Properties predicted by machine learning for possibly hypothetical materials (not calculations)

We ran ML-r2SCAN+rVV10 on aluminum zirconium oxynitride glass (Al0.58Zr0.42O0.684N0.684) (remark: a learned potential made the glass) and found that its ρ is 4.32 g/cc. When Si0.55Zr0.24B0.21O1.89 glass is calculated with ML-r2SCAN+rVV10 (remark: a learned potential made the glass), the ρ is 2.86 g/cc.